ML-r2SCAN+rVV10 predicts that NaInSe$_{2}$ (10$\bar{1}$4)/BaCO$_{3}$ (100) has a shortest distance across of 2.26 Å.

ML-r2SCAN+rVV10 predicts that AsSe (space group R$\bar{3}$m) has a permittivity at 633 nm (ε1) of 20.7.

ML-r2SCAN shifted to the HSE06 gap predicts that CaTl2S4 (space group Fddd) has an onset of direct absorption at 10 per μm of 2.79 eV.

ML-r2SCAN gives Cs$_{2}$Ga$_{2}$SiP$_{4}$ (space group P$\bar{4}$2$_{1}$m) a Young's modulus of 63 GPa.

ML-r2SCAN gives the iridium boride IrB (space group P$\bar{1}$) a reflectance (650 nm) of 48.6 %.

ML-r2SCAN gives intermetallic TiPtBeIn (space group F$\bar{4}$3m) a hydrostatic bulk modulus of 156 GPa.

ML-r2SCAN predicts that Ba3Au2Al2 (space group Immm) has a resistivity times mean free path of 25.4 ×10⁻¹⁶ Ω m².

ML-r2SCAN predicts that Sn2Au4MgLa (space group #166) has an interband ε2 (1.5 eV) of 29.5.

ML-r2SCAN gives KNaGeO$_{3}$ (space group Pna2$_{1}$) an isochoric specific heat at 298 K of 0.658 J/(g K).

ML-r2SCAN+rVV10 predicts that La2PtRuAl2 (space group P6/mmm) has a resistivity times mean free path along worst axis of 18.4 ×10⁻¹⁶ Ω m².

ML-HSE06 predicts that Ac$_{3}$Ta$_{2}$O$_{2}$N$_{5}$ (space group I4/mmm) has a predicted least direct gap of 1.35 eV.

ML-r2SCAN gives CoSi2Ag6H4Pt2 (space group P3m1) a formation energy with spin-orbit coupling of -0.02 eV/atom.

ML-r2SCAN gives the europium magnesium germanide EuMgGe$_{2}$ (space group Pnma) an interband ε2 (1 eV) of 18.3.

ML-r2SCAN predicts that intermetallic Ca$_{2}$ZnCo$_{3}$ (space group Imm2) has an interband ε2 (0.75 eV) of 27.8.

ML-r2SCAN gives intermetallic Sr$_{6}$In$_{5}$Ga (space group Cmmm) a highest plasma frequency of 5.22 eV.

ML-r2SCAN shifted to the HSE06 gap gives the barium copper titanium sulfide BaCu$_{2}$TiS$_{4}$ (space group P2$_{1}$) a direct absorption at 589 nm of 0.1 per μm.

ML-r2SCAN predicts that intermetallic Sc$_{4}$Cu$_{2}$Ga$_{5}$ (space group P2/m) has a reflectance (550 nm) of 50.2 %.

ML-r2SCAN predicts that ScMoCr (space group P3m1) has a spin polarisation of current of 0 %.

ML-r2SCAN predicts that the mercury beryllium selenide HgBeSe$_{2}$ (space group I$\bar{4}$2d) has an electron polaron mass of 0.158 m_e.

ML-r2SCAN with HSE06 band edges gives a Hf$_{3}$Si$_{2}$/ZnO (000$\bar{1}$) Schottky contact (remark: this method failed a lab check) a hole barrier of 2.41 eV.

ML-r2SCAN gives the cobalt palladium gallium arsenide Co$_{2}$Pd$_{2}$GaAs (space group Amm2) a density of 9.6 g/cm³.

ML-PBEsol predicts that intermetallic Hf$_{3}$Rh (space group I4/mmm) has a states at Fermi level of 1.06 per eV per atom.

ML-r2SCAN+rVV10 gives Mn$_{3}$Cu$_{6}$Si$_{3}$GeS$_{13}$ (space group Pmn2$_{1}$) (T = 300 K) a lattice thermal diffusivity of 1.52 mm²/s.

ML-r2SCAN+rVV10 gives LaOF (100)/NiPN$_{2}$ (100) [I$\bar{4}$2d] a shortest distance across of 1.76 Å.